# Neural-network predictions for materials that may not exist

## Ge/Hg<sub>x</sub>Mg<sub>1−x</sub>S (x = 0.375) interface grown on Ge(001)
ML-HSE06 with spin–orbit coupling results
remark: this method failed a lab check
conduction band offset (Hg<sub>0.375</sub>Mg<sub>0.625</sub>S relative to Ge): -0.34 eV

## La<sub>2</sub>Au<sub>4</sub>SnSb (space group P-3m1)
ML-r2SCAN results
formation energy: -0.79 eV/atom

## SnIr<sub>2</sub>Os<sub>2</sub>Rh (space group P6/mmm), (10-11) surface
an ML model of the study of adsorption in HSE06 (starting from r2SCAN's structures) results
chlorine adsorption energy calculated with the HSE06 hybrid functional: -1.31 eV

## amorphous W46Zr19S14Se21
ML-r2SCAN+rVV10 results
remark: a learned potential made the glass
mass density ρ<sub>m</sub>: 10.94 g/cm3

## Ni<sub>3</sub>SnTe<sub>4</sub> (space group P-3m1)
ML-HSE06 results
predicted VBM–CBM gap: 0.00 eV

## MgCr (space group P4<sub>1</sub>)
ML-r2SCAN results
predicted VBM–CBM gap: 0.00 eV

## MgHfSe2 (space group P63/mmc)
ML-r2SCAN+rVV10 results
average electron effective mass: 0.46 m₀

## Eu on Ge(111)
ML-r2SCAN results
interfacial energy σ: -2.12 J m-2

## Ta<sub>2</sub>N(10-10) (P-31m)/GeSe(100) (Pnma) contact
ML-r2SCAN+rVV10 with HSE06 band edges results
remark: this method failed a lab check
Φ<sub>Bn</sub>: 0.36 eV

## KBr(110) (Fm-3m) on HgCdTe<sub>2</sub>(112) (P-4m2) [zincblende (110)], fit 3
ML-r2SCAN+rVV10 results
remark: this method failed a lab check
ideal work of separation (W<sub>sep</sub>): 0.35 J m-2

## P63/mmc Ti3SiC2(0001) on P-4m2 HgCdTe2(001) [zincblende (100)]
ML-r2SCAN+rVV10 results
remark: this method failed a lab check
ideal work of separation (W<sub>sep</sub>): 2.63 J m-2

## Ti<sub>2</sub>Fe<sub>3</sub>As<sub>2</sub> (space group R3m), (01-12) surface
an ML model of the study of adsorption in HSE06+D4 (starting from r2SCAN+rVV10's structures) results
HSE06+D4 adsorption energy of oxygen: -2.05 eV

## TiTa<sub>3</sub>C (space group Pnma), (001) surface
ML-r2SCAN results
work function φ: 3.94 eV

## ErPt<sub>2</sub> contact on AlSb(001)
ML-r2SCAN results
interfacial energy σ: 0.18 J m-2

## crystalline TaWC<sub>2</sub> gate on ZrO<sub>2</sub>, with 7 O/nm² at the interface
ML-r2SCAN results
remark: a learned potential made the glass
unrelaxed W<sub>ad</sub>: 2.68 J m-2

## Ca<sub>2</sub>ZnAsN (space group P2<sub>1</sub>/m), (10-1) surface, from the bulk band edges
ML-HSE06 results
ionization potential: 3.69 eV

## Th4PSe5 (space group C2/m), P and Se on each other's sites, charge: 0
ML-r2SCAN results
antisite pair formation energy (nearby sites): 0.36 eV

## Ca<sub>6</sub>Hg<sub>5</sub>Tl (space group I-42m)
ML-r2SCAN+rVV10 results
predicted VBM–CBM gap: 0.00 eV

## BaCu<sub>2</sub>(AsO<sub>4</sub>)<sub>2</sub> (space group P-1)
ML-r2SCAN+U results
formation energy: -1.66 eV/atom

## Y<sub>8</sub>MnSc<sub>23</sub>O<sub>48</sub> (space group P1), (-121) surface
ML-r2SCAN results
surface energy per unit area: 1.30 J m-2

## AlInN<sub>2</sub>(100) (Pmc2<sub>1</sub>) [wurtzite (11-20)] on a SrSe(100) (Fm-3m) substrate
ML-r2SCAN+rVV10 with HSE06 band edges results
valence band offset (AlInN<sub>2</sub> relative to SrSe): -0.15 eV

## PdH6C4O4 (space group P21/m), (10-1) surface
ML-r2SCAN+rVV10 results
ionization potential: 5.06 eV

## Bi<sub>2</sub>OS<sub>2</sub>(001) (P4/nmm) on a BN(0001) (P6<sub>3</sub>/mmc) substrate
ML-r2SCAN+rVV10 with HSE06 band edges results
valence band offset (Bi<sub>2</sub>OS<sub>2</sub> relative to BN): 1.24 eV

## Ba6SnGeS10 (space group I4/mcm), neutral Sn vacancy, Sn-rich
ML-r2SCAN+rVV10 results
defect formation enthalpy ΔH<sub>f</sub>: 4.04 eV

## Mg<sub>3</sub>SrTe<sub>4</sub> (space group P-43m), interstitial Mg diffusion, ion charge: 2, path: the easiest
ML-HSE06 on a learned potential's paths results
activation energy for migration: 0.63 eV

## amorphous In42Si58
ML-r2SCAN with HSE06's shift results
remark: a learned potential made the glass; this method failed a lab check
predicted optical band gap (Tauc): 0.94 eV

## stack of two YPSe<sub>4</sub> monolayers
ML-r2SCAN+rVV10 results
remark: this method failed a lab check
work of adhesion (W<sub>ad</sub>): 0.238 J m-2

## Cu<sub>3</sub>Sn(100) (Pmmn)/PdS(110) (P4<sub>2</sub>/m) contact
ML-r2SCAN+rVV10 with HSE06 band edges results
remark: this method failed a lab check
Φ<sub>Bn</sub>: -0.16 eV

## amorphous Se-Si-S-Ga (20 at.% Si, 7 at.% S and 4 at.% Ga, balance Se)
ML-r2SCAN+D3 results
remark: a learned potential made the glass
predicted E<sub>g</sub> (without band tails): 1.88 eV

## amorphous Si-As-Sb-Ge (27 at.% As, 9 at.% Sb and 7 at.% Ge, balance Si)
ML-r2SCAN+D3 results
remark: a learned potential made the glass
form. energy: -0.22 eV/atom

## Tl<sub>2</sub>MoSe<sub>4</sub> (space group C2), neutral Se vacancy, Se-rich limit
ML-r2SCAN+D4 results
defect formation enthalpy ΔH<sub>f</sub>: 2.06 eV

## AlSb/GaAs<sub>1−x</sub>Sb<sub>x</sub> (x = 0.4375) interface grown on AlP<sub>0.75</sub>Sb<sub>0.25</sub>(001)
ML-HSE06 with spin–orbit coupling results
remark: this method failed a lab check
conduction band offset (GaAs<sub>0.5625</sub>Sb<sub>0.4375</sub> relative to AlSb): 0.20 eV